Calculated results with some random noise added

Within approximate HSE06, Mg substituting for Ga and one S atom in place of a host O atom side by side in beta-Ga2O3 [C2/m] (remark: Mg_Ga–S_O(+5) has rearranged away from the named sites; Mg_Ga–S_O(+5) may not be converged) is found to have a +5/+3 charge-state transition energy above the VBM of 1.33 eV.
Within approximate HSE06, the N_O-Sc_Hf pair in polar orthorhombic HfO2 is found to have a fixed-charge binding energy (q = +1) of 0.56 eV.
Sb(i) carrying total charge +1 in BN (hexagonal, unpaired electrons: 2) was studied in approximate r2SCAN, where its migration energy (within the (0 0 1) plane) equals 0.47 eV.
Vacancy-assisted Ge on Ti sites (with V_Ti) with charge -4 in rutile TiO2 was studied in approximate HSE06, where its rate-limiting migration barrier (along [0 0 1]) equals 1.72 eV.